Q: What does ML-DFT-r2SCAN give for a Pd3P contact on Ga2AsP(001)?
A: The interface energy is 0.7 J/m².

Q: What does ML-DFT-r2SCAN give for a Sc3CoC4 contact on InAlP2(001)?
A: The interface energy is -0.4 J/m².

Q: What does ML-DFT-r2SCAN give for a PdIn contact on ZnO(000-1)?
A: The interface energy is 1.1 J/m².

Task: estimate the ML-DFT-r2SCAN result for a TiNi2Ga contact on GaSb(110).
Answer: interface energy 0.8 J/m²

Q: What does ML-DFT-r2SCAN give for a Sc5Si3 contact on Si(111), with Ga segregated at the interface?
A: The interface energy is 0.6 J/m².

Q: What does ML-DFT-r2SCAN give for Ni4B3 on diamond(110)?
A: The interface energy is 4.0 J/m².

Q: What does ML-DFT-r2SCAN give for a Hf2Pd contact on InGaP2(001)?
A: The interface energy is -0.2 J/m².

Q: What does ML-DFT-r2SCAN give for a CaAu5 contact on SiGe(100)?
A: The interface energy is 0.2 J/m².

Task: estimate the ML-DFT-r2SCAN result for a Co2Si contact on Si(100), with Sn segregated at the interface.
Answer: interface energy 0.8 J/m²

Q: What does ML-DFT-r2SCAN give for a Hf5Sn3 contact on Cd2SeTe(001)?
A: The interface energy is -0.1 J/m².

Task: estimate the ML-DFT-r2SCAN result for an YSb contact on ZnO(10-10).
Answer: interface energy -1.9 J/m²

Task: estimate the ML-DFT-r2SCAN result for AuSb2 on GaAs(001).
Answer: interface energy 0.7 J/m²

Task: estimate the ML-DFT-r2SCAN result for a Ta2AlC contact on 3C-SiC(100).
Answer: interface energy 1.5 J/m²

Task: estimate the ML-DFT-r2SCAN result for an Y5Sn3 contact on ZnO(10-10).
Answer: interface energy -3.8 J/m²

Task: estimate the ML-DFT-r2SCAN result for a BeAu contact on BeTe(001).
Answer: interface energy 0.9 J/m²

Task: estimate the ML-DFT-r2SCAN result for an Au3Cu contact on c-BN(110).
Answer: interface energy 3.8 J/m²